ML estimates for materials that may not exist

1. NaCu(BrO$_3$)$_3$ in P-1: ML-DFT (r2SCAN) density of states effective mass of holes 10 m_0
2. Ba$_7$SrZn$_8$As$_8$H$_8$ in C2/m: ML-DFT (r2SCAN) density of states effective mass of holes 1.2 m_0
3. SrLiLaH$_6$ in Pm-3m: ML-DFT (r2SCAN) density of states effective mass of holes 0.7 m_0
4. C$_{14}$H$_{10}$ClNO$_2$ in Cc: ML-r2SCAN+rVV10 density of states effective mass of holes 10 m_0
5. K$_3$RuO$_3$ in Fdd2: ML-DFT (r2SCAN) density of states effective mass of holes 16 m_0
6. YBiS$_3$ in P2$_1$/m: ML-r2SCAN+rVV10 density of states effective mass of holes 1.5 m_0
7. SrGaAlTe$_4$ in P4/nbm: ML-r2SCAN+rVV10 density of states effective mass of holes 1.6 m_0
8. CuNiPS4 in Imma: ML-DFT (r2SCAN) density of states effective mass of holes 1.6 m_0
9. BaBe$_2$P$_2$ in I4/mmm: ML-DFT (r2SCAN) density of states effective mass of holes 1.4 m_0
10. triclinic Tl2RbTiF6 in P-1: ML-r2SCAN+U density of states effective mass of holes 14 m_0
11. Sr9Hf3NpWO21 in C2/c: ML-DFT (r2SCAN) density of states effective mass of holes 19 m_0
12. CaMnFe$_3$I$_4$Br$_6$ in C2: ML-r2SCAN+U+rVV10 density of states effective mass of holes 6 m_0